Estimated by a model fitted to DFT

Task: estimate the surrogate HSE06 result for a nearest-neighbor pair of tellurium replacing an oxygen atom and carbon on the silicon site in α-quartz SiO2.
Answer: fixed-charge binding energy for C_Si(+1) + Te_O(+1) → C_Si–Te_O(+2) 2.72 eV

Q: What does ML-predicted DFT-HSE06 give for interstitial Cu next to interstitial vanadium (V, which isn't a vacancy) in α-quartz GeO2 [P3121]?
A: The binding energy of the complex (energy cost of separating the pair) for Cu_i^+1 + vanadium_i^0 -> (Cu_i-vanadium_i)^+1 is 1.47 eV.

Q: What does estimated HSE06 give for Al on Ga's site next to interstitial Cl in wurtzite GaN?
A: The complex binding energy, Al_Ga(0) + Cl_i(-1) → Al_Ga–Cl_i(-1) is 0.33 eV.

Q: What does surrogate hybrid DFT (HSE06) give for a lithium interstitial complexed with a vanadium interstitial in zinc-blende GaP?
A: The binding energy of the complex for Li_{i}⁺ + vanadium_{i}²⁺ → (Li_{i}–vanadium_{i})³⁺ (energy released on pairing) is -0.54 eV.